Estimated by a model fitted to DFT

crystal	system	functional	binding energy (positive if they attract) (between neutral defects) [eV]
m-HfO2	As_O-Ca_Hf pair	ML-HSE06	3.78